Machine-learning estimates, not calculations

Q: What does estimated r2SCAN+rVV10 give for Ni(001) on Ti-ended Ti2SC(0001) (211 MAX structure) (remark: this method has passed no lab check, and failed one on pairs that react)?
A: The W$_{sep}$ is 5.14 J m-2.

Task: estimate the estimated r2SCAN+rVV10 result for Pb(111) on top of ZrSi(111) (remark: this method has passed no lab check, and failed one on pairs that react).
Answer: W$_{sep}$ 1.41 J m-2

Task: estimate the estimated r2SCAN+rVV10 result for Pt$_{3}$Sn(111) on top of TiB(101) (remark: this method has passed no lab check, and failed one on pairs that react).
Answer: W$_{sep}$ 3.63 J m-2

Q: What does estimated r2SCAN+rVV10 give for hexagonal NbN(10$\bar{1}$2) with a CuAl$_{2}$(101) overlayer?
A: The W$_{sep}$ is 3.29 J m-2.

Task: estimate the estimated r2SCAN+rVV10 result for LiCl(100) with a ZnGa$_{2}$O$_{4}$(100) overlayer.
Answer: W$_{sep}$ 0.78 J m-2

Task: estimate the estimated r2SCAN+rVV10 result for Fm-3m Cu(110) on I4/mcm Co2B(110).
Answer: W$_{sep}$ 4.07 J m-2

Task: estimate the estimated r2SCAN+rVV10 result for BaAl$_{2}$O$_{4}$(0001) with a Pd(100) overlayer (remark: this method failed a lab check: work of separation).
Answer: W$_{sep}$ 1.34 J m-2

Task: estimate the estimated r2SCAN+rVV10 result for Fe(110) on top of CaWO$_{4}$(001) (remark: this method failed a lab check: a work of adhesion's change between two substrates).
Answer: W$_{sep}$ 1.39 J m-2

Task: estimate the estimated r2SCAN+rVV10 result for CoSn(20$\bar{2}$1) with a HfSi(001) overlayer.
Answer: W$_{sep}$ 2.69 J m-2

Task: estimate the estimated r2SCAN+rVV10 result for Sc(0001) on O-ended PtCoO2(0001) (delafossite structure) (remark: this method has passed no lab check, and failed one on pairs that react).
Answer: W$_{sep}$ 6.41 J m-2

Q: What does estimated r2SCAN+rVV10 give for RbSmO$_{2}$(0001) with an ilmenite-type CaSnO$_{3}$(01$\bar{1}$2) overlayer?
A: The W$_{sep}$ is 0.35 J m-2.

Q: What does estimated r2SCAN+rVV10 give for CdSiAs$_{2}$(110) with a TaGe$_{2}$(10$\bar{1}$0) overlayer (remark: this method failed a lab check: work of separation)?
A: The W$_{sep}$ is 1.53 J m-2.

Q: What does estimated r2SCAN+rVV10 give for CaH$_{2}$(100) with a TaC(100) overlayer (remark: this method failed a lab check: work of separation)?
A: The W$_{sep}$ is 1.71 J m-2.

Q: What does estimated r2SCAN+rVV10 give for YScO$_{3}$(110) with a Si$_{2}$N$_{2}$O(110) overlayer?
A: The W$_{sep}$ is 2.43 J m-2.

Q: What does estimated r2SCAN+rVV10 give for Ir(001) on CaTiO3(100) (orthorhombic perovskite structure) (remark: this method failed a lab check: a work of adhesion's change between two substrates)?
A: The W$_{sep}$ is 1.7 J m-2.

Q: What does estimated r2SCAN+rVV10 give for LaOCl(001) with a Ta$_{5}$B$_{6}$(111) overlayer (remark: this method failed a lab check: work of separation)?
A: The W$_{sep}$ is 0.72 J m-2.

Task: estimate the estimated r2SCAN+rVV10 result for Pnma Cr3C(001) on P63/mmc Hf(10-10).
Answer: W$_{sep}$ 5.81 J m-2

Task: estimate the estimated r2SCAN+rVV10 result for Fm-3m ZrN(100) on Fm-3m GeTe(100) (remark: this method failed a lab check: work of separation).
Answer: W$_{sep}$ 1.06 J m-2

Q: What does estimated r2SCAN+rVV10 give for ZnAs(001) with a Si$_{2}$N$_{2}$O(100) overlayer?
A: The W$_{sep}$ is 1.66 J m-2.

Task: estimate the estimated r2SCAN+rVV10 result for Co(0001) on top of MoSi$_{2}$(101) (remark: this method has passed no lab check, and failed one on pairs that react).
Answer: W$_{sep}$ 4.17 J m-2

Q: What does estimated r2SCAN+rVV10 give for Ba$_{3}$SiO$_{5}$(001) with a Ca$_{4}$Bi$_{2}$O(001) overlayer?
A: The W$_{sep}$ is 0.72 J m-2.

Q: What does estimated r2SCAN+rVV10 give for SnO$_{2}$(100) with a V$_{3}$Ge(110) overlayer (remark: this method failed a lab check: work of separation)?
A: The W$_{sep}$ is 4.75 J m-2.

Q: What does estimated r2SCAN+rVV10 give for Pa-3 CuS2(100) on Pm-3m ScRh3(100)?
A: The W$_{sep}$ is 3.08 J m-2.

Task: estimate the estimated r2SCAN+rVV10 result for Zr$_{2}$Ni(110) with a Hf$_{2}$S(0001) overlayer.
Answer: W$_{sep}$ 3.61 J m-2